Estimated by a model fitted to DFT

| Compound | Method | Work per unit area to separate the interface into two free surfaces [J m⁻²] |
|---|---|---|
| hexagonal SrCuAs(10$\bar{1}$0)/cubic Si(110) interface | surrogate r2SCAN+rVV10 | 1.46 |